At the ML-HSE06 hybrid DFT level, the (2-1-12) surface of Li12NpPdPbO14 in P-31m (from the bulk band edges) shows an ionization potential of 6.3 eV.
At the ML-r2SCAN with HSE06 band edges level, the PtBi/AlGaN2(0001) contact (remark: this method failed a lab check) shows an electron barrier of 1.6 eV.